Surrogate-model predictions

compound & space group & system & method & result \\
\hline
monoclinic HfO2 & - & Cd on Hf's site next to La on Hf's site & estimated HSE06 & binding energy for all-neutral constituents 1.1 eV \\
α-Al2O3 & R-3c & As_Al-Be_Al pair & surrogate HSE06 & association energy for As_Al(-2) + Be_Al(-1) → As_Al–Be_Al(-3) -0.53 eV \\